Approximate values from a learned model for possibly hypothetical materials (not first-principles results):

an ML model of a learned potential run on (SiO2)0.518(SrO)0.404(Ta2O5)0.036(HfO2)0.041 glass finished: mass density (ρ) = 3.88 g/cm3
an ML model of a learned potential run on Sb13Se87 glass (at.%) finished: mass density (ρ) = 4.49 g/cm3